According to ML-HSE, tin(II) chloride (Pnma, No. 62) has a real part of the refractive index of 2.14. According to ML-r²SCAN, of the electrons alone, at long wavelengths, potassium tin arsenide (K2SnAs2) (Cmcm, No. 63) has a real part of the refractive index of 2.63.